Values estimated by a neural network for materials that may not exist.

With ML-r2SCAN, without spin-orbit coupling, averaged at 300 K, over all directions, we obtain for Ca3As2O6 (space group P-1, #2) a mean hole effective mass m_h* of 4.7 m_e.

Calculations on the cubic lanthanum monoselenide (100)/cubic lead sulfide (100) contact with ML-r2SCAN+rVV10 with HSE06 band edges (remark: this method failed a lab check) yield a Schottky barrier Φ_n of -0.67 eV.

Calculations on CrZrTiO6 (space group P4_2nm, #102) with ML-r2SCAN+U yield an effective mass (holes) of 2.43 m_e.

Calculations on Cu2Cd2O3(OH)2 (space group P-3m1, #164) with ML-r2SCAN+rVV10 yield an effective mass (holes) of 2.58 m_e.

With ML-r2SCAN+U+rVV10, we obtain for the CuGeO3(10-14) surface (space group R-3, #148) a surface energy γ of 0.77 J/m2.

With ML-r2SCAN, we obtain for Zn3Si3Bi4O15 (space group P1) a static k value of 17.9.

With ML-r2SCAN+rVV10 with HSE06 band edges, we obtain for Te on Mg's site in Mg2Cd4FeTe7 (space group Pmn21) (in the growth that favours it most) (remark: further charges may be stable) a defect formation energy E^f for a mid-gap Fermi level of 1.41 eV.

With ML-r2SCAN, we obtain for the (11-1) surface of Na2HfO3 (space group C2/m) a surface energy γ of 0.95 J/m2.

Calculations on the Ta2Co–SiGe(110) interface with ML-r2SCAN yield an interface energy of 0.55 J/m2.

Calculations on the Y2NiGa(001) surface (space group P2_1/m, #11) with ML-RPBE yield a RPBE adsorption energy of OH of -1.93 eV.

With ML-r2SCAN, we obtain for the HfF4(112) surface (space group I4_1/amd, #141) (from the bulk band edges) an E_vac − E_VBM of 10.89 eV.

Calculations on amorphous As27Te21S52 with ML-r2SCAN+D3 (remark: a learned potential made the glass) yield an energy of formation (E_form) of 0.00 eV per atom.

Calculations on C2/m CuAl(10-1) on P21/m HfSe3(001) with ML-r2SCAN+rVV10 with HSE06 band edges (remark: this method failed a lab check) yield a Schottky barrier Φ_n of 0.18 eV.

Calculations on Ca-site Li in minrecordite (CaZn(CO3)2) (optimal growth conditions for forming the defect) with ML-r2SCAN with HSE06 band edges (remark: further charges may be stable) yield a defect formation energy E^f for a mid-gap Fermi level of -0.28 eV.

With ML-r2SCAN, we obtain for LaCuAu2 (space group Immm, #71) a heat of formation of -0.58 eV per atom.

With an ML model of a learned potential, we obtain for amorphous Y47La46Si7 oxide a mass per unit volume of 5.33 g/cm³.

Calculations on ML h-BN contacted by 1T-TaS2 with ML-r2SCAN+rVV10 yield a work of adhesion W_adh for rigid separation of 0.28 J/m2.

With ML-r2SCAN, we obtain for Pd2HfGa (space group Pmmn) a shear modulus of elasticity of 35.6 GPa.

Calculations on non-crystalline indium zinc strontium oxide (In0.67Zn0.24Sr0.09O1.335) with ML-r2SCAN+rVV10 (remark: a learned potential made the glass) yield a Young's modulus E of 98 GPa.

With ML-r2SCAN, we obtain for CsCaLaF6 (space group Cmcm, #63) an incompressibility of 52 GPa.

Calculations on non-crystalline Se-Te-Si (34 at.% Te and 26 at.% Si, balance Se) with ML-HSE06 (remark: a learned potential made the glass) yield an estimated bandgap energy with band tails omitted of 2.14 eV.

Calculations on L12 HfIr3(110) grown on tetragonal Nb5Te4(110) with ML-r2SCAN+rVV10 (remark: this method failed a lab check) yield a work of separation of 2.67 J/m2.

With ML-HSE06, we obtain for the BiScS3(101) surface (space group P2_1/m, #11) (from the bulk band edges) an E_vac − E_VBM of 6.07 eV.

With ML-r2SCAN on a learned potential's paths, we obtain for Co vacancy (v_Co) diffusion in Mg3AlCo3B (space group R-3m, #166) (path: the easiest) a migration energy barrier of 1.73 eV.